Estimates from a network trained on simulations.

Ba3(VO)2(PO4)4 (P-1), (011) facet
functional: ML-DFT-r2SCAN
surface energy: 0.4 J m-2